Q: What does ML-HSE06 + SOC give for the junction between InxGa1−xAs (x = 0.5) and InAs1−xSbx (x = 0.125), (001) orientation, at the in-plane lattice constant of In0.9375Al0.0625P (remark: this method failed a lab check)?
A: The VBM of In0.5Ga0.5As relative to InAs0.875Sb0.125 is -0.35 eV.

Task: estimate the ML-HSE06 + SOC result for Ge/Si0.03125Ge0.96875 on AlAs(110) (remark: this method failed a lab check).
Answer: VBM of Ge relative to Si0.03125Ge0.96875 0.01 eV

Q: What does ML-HSE06 + SOC give for the junction between InAs1−xSbx (x = 0.25) and AlxGa1−xSb (x = 0.9375), (001) orientation, at the in-plane lattice constant of GaSb (remark: this method failed a lab check)?
A: The VBM of InAs0.75Sb0.25 relative to Al0.9375Ga0.0625Sb is 0.05 eV.

Task: estimate the ML-HSE06 + SOC result for the junction between AlxGa1−xSb (x = 0.5) and In0.3125Al0.25Ga0.4375As0.75Sb0.25, (001) orientation, at the in-plane lattice constant of In0.875Al0.125As (remark: this method failed a lab check).
Answer: VBM of Al0.5Ga0.5Sb relative to In0.3125Al0.25Ga0.4375As0.75Sb0.25 0.27 eV